Machine-learning estimates, not calculations

a film of hafnium nitride (100) (Fm$\bar{3}$m) on hafnium germanate (001) (I4$_{1}$/a) was studied in ML-predicted r2SCAN+rVV10 (remark: this method failed a lab check: work of separation), where its work of separation equals 2.61 J/m².
P-3m1 CaZn2P2(0001) on P-3m1 CaI2(0001) was studied in ML-predicted r2SCAN+rVV10, where its work of separation equals 0.22 J/m².